Machine-learning estimates, not calculations

Q: What does ML-predicted r²SCAN+rVV10 give for the layered boron nitride-type BN(0001)–RuAl(110) interface (remark: this method failed its lab check)?
A: The work of separation W_sep is 0.67 J/m^2.

Q: What does ML-predicted r²SCAN+rVV10 give for NbRh₃(110) deposited on NbGe₂(101̄0)?
A: The work of separation W_sep is 4.38 J/m^2.

Q: What does ML-predicted r²SCAN+rVV10 give for YNi₂(100) deposited on VRh₃(100)?
A: The work of separation W_sep is 4 J/m^2.

Task: estimate the ML-predicted r²SCAN+rVV10 result for HoS(100) deposited on TiSi(110).
Answer: work of separation W_sep 1.46 J/m^2

Task: estimate the ML-predicted r²SCAN+rVV10 result for VB(010) deposited on Mo(110).
Answer: work of separation W_sep 6.05 J/m^2

Task: estimate the ML-predicted r²SCAN+rVV10 result for monoclinic MoTe₂(001) deposited on LaRh₂(111).
Answer: work of separation W_sep 1.53 J/m^2

Task: estimate the ML-predicted r²SCAN+rVV10 result for Fm-3m Th(100) on Fm-3m Cs2TeCl6(110) (remark: this method failed a lab check: work of separation).
Answer: work of separation W_sep 2.38 J/m^2

Q: What does ML-predicted r²SCAN+rVV10 give for Ti₂Se(110) deposited on Pd₂Si(101̄0)?
A: The work of separation W_sep is 3.47 J/m^2.

Task: estimate the ML-predicted r²SCAN+rVV10 result for NbP(103) deposited on Mg₂Si(111) (remark: this method failed a lab check: work of separation).
Answer: work of separation W_sep 1.21 J/m^2

Q: What does ML-predicted r²SCAN+rVV10 give for I4/mmm MoSi2(101) on Fm-3m YH2(111)?
A: The work of separation W_sep is 2.1 J/m^2.

Task: estimate the ML-predicted r²SCAN+rVV10 result for the Al-terminated AlB₂(0001)–Li(110) interface (remark: this method has passed no lab check, and failed one on pairs that react).
Answer: work of separation W_sep 1.55 J/m^2

Q: What does ML-predicted r²SCAN+rVV10 give for TaMoN(001) deposited on Ca(100)?
A: The work of separation W_sep is 1.36 J/m^2.

Q: What does ML-predicted r²SCAN+rVV10 give for Fm-3m LiBr(110) on F-43m TbNiSb(110)?
A: The work of separation W_sep is 0.65 J/m^2.

Q: What does ML-predicted r²SCAN+rVV10 give for CdCl₂(0001) deposited on Ba₂NF(0001)?
A: The work of separation W_sep is 0.58 J/m^2.

Task: estimate the ML-predicted r²SCAN+rVV10 result for VH₂(111) deposited on CaI₂(0001) (remark: this method failed a lab check: work of separation).
Answer: work of separation W_sep 0.22 J/m^2

Q: What does ML-predicted r²SCAN+rVV10 give for ErSb(100) deposited on WS₂(0001) (remark: this method failed a lab check: work of separation)?
A: The work of separation W_sep is 0.41 J/m^2.